Compound  Space group  Case  Theory  Remark  Result
rhombohedral BiLa5Y6  R-3m, No. 166  (0001) slab  ML-r2SCAN  -  WF 3.20 eV
orthorhombic BeCd3Se3S  Pnnm, No. 58  -  ML-r2SCAN  -  effective mass of electrons 0.172 mₑ
amorphous Sc0.7Si0.3O1.65 on top of GaAs  -  -  ML-r²SCAN with hybrid band edges  a learned potential made the glass; this method failed a lab check  electron injection barrier 2.53 eV
NaBaY9O15  R3c  -  ML-HSE06  -  predicted bandgap 5.32 eV
rhombohedral aluminum oxide  R-3c, No. 167  Sb atom occupying an O lattice site (Sb_O)  ML-DD-RSH-CAM  further charges may be stable  trap level E_t − E_v (0/+) 4.99 eV
MnNi2PtN  P4/mmm  -  ML-r2SCAN  -  predicted bandgap 0.00 eV
monoclinic Hf3SiS8  C2/m, No. 12  -  ML-r²SCAN+rVV10  without LO-TO splitting  highest optical phonon frequency at Γ 478 cm^-1
tetragonal ZrTa2Ga2  P4/mbm, No. 127  (201) slab  ML-r2SCAN  -  WF 4.39 eV